Estimates, from a fitted model

For Ba0.2Sr0.8H2, the room-temperature ML-estimated highest zone-centre phonon frequency is 944 cm⁻¹.

For DySnSi (dysprosium tin silicide), the room-temperature ML-estimated highest zone-centre phonon frequency is 423 cm⁻¹.

For Na2HoAl2TlTe6, the room-temperature ML-estimated highest zone-centre phonon frequency is 315 cm⁻¹.

For Ba2ZnTeO6, the room-temperature ML-estimated highest zone-centre phonon frequency is 716 cm⁻¹.